According to ML-r2SCAN + SOC, C6I3Li2N3O7 (space group P1) has a r2SCAN Eg w/ SOC of 1.99 eV.

At the ML-r2SCAN + SOC level, Rb2PaCl6 (space group P-3m1) shows a r2SCAN Eg w/ SOC of 1.07 eV.

At the ML-r2SCAN + SOC level, RbCuSi5BiO13 (space group P-1) shows a r2SCAN Eg w/ SOC of 2.24 eV.

At the ML-r2SCAN + SOC level, C8H24AsAuSi2 (space group P-1) shows a r2SCAN Eg w/ SOC of 3.82 eV.